Surrogate-model predictions (not first-principles results).

[ML-HSE06] BiRhSe (space group P213), Br on Se's site (remark: further charges may be stable): transition level above valence band (+1/0) = 0.7 eV
[ML-r2SCAN with HSE06 band edges] Ca4SiP4 (space group P42/nmc), As on P's site (remark: further charges may be stable): transition level above valence band (+1/0) = 0.2 eV
[ML-HSE06] BaEuSiS4 (space group P21/m), interstitial Cu (remark: further charges may be stable): transition level above valence band (+1/0) = 2.1 eV
[ML-r2SCAN+rVV10 with HSE06 band edges] monoclinic Ba2GaGeN (space group No. 11), antisite Ge on the N sublattice (Ge_N) (remark: further charges may be stable): transition level above valence band (+1/0) = 0.2 eV
[ML-r2SCAN with HSE06 band edges] orthorhombic AgInZrS4 (space group No. 74), antisite In on the Ag sublattice (In_Ag) (remark: further charges may be stable): transition level above valence band (+1/0) = 1.4 eV
[ML-HSE06] monoclinic Ra2TaN3 (space group No. 15), N interstitial (N_i) (remark: further charges may be stable): transition level above valence band (+1/0) = 0.8 eV
[ML-r2SCAN with HSE06 band edges] monoclinic Cu2CdGeSe3S (space group No. 8), Pd dopant on a Cu site (Pd_Cu) (remark: further charges may be stable): transition level above valence band (+1/0) = 0.5 eV
[ML-DD-RSH-CAM] wurtz-stannite Cu2HgSiS4, Ni dopant on a Cu site (Ni_Cu) (remark: further charges may be stable): transition level above valence band (+1/0) = 1.7 eV
[ML-r2SCAN with HSE06 band edges] hexagonal ZnO (space group No. 186), O interstitial (O_i) (remark: further charges may be stable): transition level above valence band (+1/0) = 0.7 eV
[ML-r2SCAN with HSE06 band edges] monoclinic Ca2Pa2Nb4CdO18 (space group No. 12), antisite Pa on the Cd sublattice (Pa_Cd) (remark: further charges may be stable): transition level above valence band (+1/0) = 4.0 eV
[ML-r2SCAN+rVV10 with HSE06 band edges] La3AuSnSe7 (space group P63), Sm on Au's site (remark: further charges may be stable; 4f levels left out): transition level above valence band (+1/0) = 1.6 eV
[ML-HSE06] defect spinel Zn2Ti3O8, Cl dopant on an O site (Cl_O) (remark: further charges may be stable): transition level above valence band (+1/0) = 3.9 eV